{"compound": "Ba2SiMoO6", "space_group": "C2/m", "method": "ML-r2SCAN+U", "average electron effective mass [m_e]": 3.1}
{"compound": "LiAs(GaO3)2", "space_group": "P21/c", "method": "ML-r²SCAN", "average electron effective mass [m_e]": 0.37}
{"compound": "In3CrO6", "space_group": "P21/c", "method": "ML-r2SCAN+U", "average electron effective mass [m_e]": 0.276}
{"compound": "OAs4", "space_group": "P2_1/c", "method": "ML-r²SCAN", "average electron effective mass [m_e]": 0.52}
{"compound": "ordered LiCd0.5Zn0.5H3", "space_group": "R3", "method": "ML-r²SCAN", "average electron effective mass [m_e]": 0.48}
{"compound": "BaHfAgF6", "space_group": "P1", "method": "ML-r2SCAN+U", "average electron effective mass [m_e]": 0.89}
{"compound": "K3La3US8", "space_group": "R-3m", "method": "ML-r2SCAN+rVV10", "average electron effective mass [m_e]": 5.0}
{"compound": "Ta3CdPI2Cl10", "space_group": "P-1", "method": "ML-r2SCAN+rVV10", "average electron effective mass [m_e]": 6.5}
{"compound": "W2O3(PO4)2", "space_group": "Pnma", "method": "ML-r²SCAN", "average electron effective mass [m_e]": 2.09}
{"compound": "GePd2O6", "space_group": "Pnnm", "method": "ML-r²SCAN", "average electron effective mass [m_e]": 1.06}
{"compound": "CoRu11O48", "space_group": "P1", "method": "ML-r2SCAN+rVV10", "average electron effective mass [m_e]": 23.4}
{"compound": "CaGa2Te2", "space_group": "R-3m", "method": "ML-r²SCAN", "average electron effective mass [m_e]": 0.41}